crystal	functional	remark	estimated optical band gap (Tauc) [eV]
a-Ba₁₉.₉Y₁₆.₉Si₃.₅La₃O₅₆.₇	ML-r2SCAN with HSE06's shift	a learned potential made the glass; this method failed a lab check	4.6
amorphous Ti45Ba44Zr11 oxide	ML-r2SCAN with HSE06's shift	a learned potential made the glass; this method failed a lab check	4.7
amorphous germanium-antimony-tellurium-selenium (50 at.% Ge, 9 at.% Sb, 19 at.% Te and 22 at.% Se)	ML-r2SCAN with HSE06's shift	a learned potential made the glass; this method failed a lab check	0.5
a-Ti₁₅.₇La₁₃.₉Ge₆.₁O₆₄.₃	ML-r2SCAN with HSE06's shift	a learned potential made the glass; this method failed a lab check	4.5
amorphous Hf76Y14La10 oxide	ML-r2SCAN with HSE06's shift	a learned potential made the glass; this method failed a lab check	5.5
amorphous gallium-tungsten-antimony-sulfur (29 at.% Ga, 6 at.% W, 57 at.% Sb and 8 at.% S)	ML-r2SCAN with HSE06's shift	a learned potential made the glass; this method failed a lab check	0.4
a-Ca₂₂.₄Ge₁₀.₂Zr₄.₉Ti₃.₃O₅₉.₂	ML-r2SCAN with HSE06's shift	a learned potential made the glass; this method failed a lab check	5.0
amorphous Ta58Al25B17 oxynitride with 46% N	ML-r2SCAN with HSE06's shift	a learned potential made the glass; this method failed a lab check	3.4
amorphous Zr36Ca36Zn28 oxide	ML-r2SCAN with HSE06's shift	a learned potential made the glass; this method failed a lab check	4.7
a-Ti₁₆.₇Zr₉.₇Si₇O₆₆.₇	ML-r2SCAN with HSE06's shift	a learned potential made the glass; this method failed a lab check	4.3
a-Hf₂₁.₁Al₁₀Sc₄.₇O₆₄.₂	ML-r2SCAN with HSE06's shift	a learned potential made the glass; this method failed a lab check	5.6
amorphous Sn74Al15Sr11 oxide	ML-r2SCAN with HSE06's shift	a learned potential made the glass; this method failed a lab check	2.7
a-Si₂₃La₈.₇Ge₃.₁O₆₅.₂	ML-r2SCAN with HSE06's shift	a learned potential made the glass; this method failed a lab check	6.4
a-Y₂₀.₆Al₁₄Zr₉.₂O₂₈.₁N₂₈.₁	ML-r2SCAN with HSE06's shift	a learned potential made the glass; this method failed a lab check	3.4
a-Ba₂₆.₉Ta₁₃.₂O₅₉.₉	ML-r2SCAN with HSE06's shift	a learned potential made the glass; this method failed a lab check	4.9
a-Si₃₁.₄Al₇.₄O₃₆.₁N₂₅.₁	ML-r2SCAN with HSE06's shift	a learned potential made the glass; this method failed a lab check	5.4